Surrogate-model predictions

single-layer BiOBr/Ca$_{2}$N | ML-r2SCAN+rVV10 | rigid work of separation 1.56 J/m²
SrTm2Al2O7 (space group I4/mmm) | ML-r2SCAN | ε$_{s}$ 22.7
KTaO3/K0.5Ag0.5Nb0.75Sb0.25O3 on LaAl0.75Sc0.25O3(001) | an ML model of a dielectric-dependent hybrid+SOC (remark: this method failed a lab check) | E$_{v}$(KTaO$_{3}$) - E$_{v}$(K$_{0.5}$Ag$_{0.5}$Nb$_{0.75}$Sb$_{0.25}$O$_{3}$) -0.56 eV
GdONH2 (space group Cc) | ML-HSE06 | estimated bandgap energy 4.72 eV
MgGa$_{4}$P$_{4}$Se (space group R3m), Cu at the Mg position | ML-HSE06 (remark: further charges may be stable) | (+1/0) level relative to the valence band maximum 0.01 eV
C3Mo (space group Fm-3m), (331) surface | ML-r2SCAN | CH$_{3}$ adsorption energy (r2SCAN) 0.23 eV
Sr2AlGeP (space group P21/m), N on Ge's site | ML-r2SCAN+rVV10 with HSE06 band edges (remark: further charges may be stable) | (+1/0) level relative to the valence band maximum 0.45 eV
CoIn$_{3}$Ga$_{8}$Sb$_{12}$ (space group P1), (01$\bar{1}$) face | ML-r2SCAN+rVV10 | surface formation energy 0.70 J/m²